Output of a DFT surrogate for materials that may not exist (not first-principles results)

monolayer BiOCl on Sn(100) | ML-r2SCAN+rVV10 with HSE06 band edges (remark: this method failed a lab check) | electron barrier height -0.23 eV
GaTe monolayer contacted by Td-MoTe2 | ML-r2SCAN+rVV10 with HSE06 band edges (remark: this method failed a lab check) | electron barrier height 1.21 eV
ZrS2 monolayer contacted by Ir(111) | ML-r2SCAN+rVV10 with HSE06 band edges (remark: this method failed a lab check) | electron barrier height 0.67 eV
ZrS2 monolayer contacted by Au(100) | ML-r2SCAN+rVV10 with HSE06 band edges (remark: this method failed a lab check) | electron barrier height 0.36 eV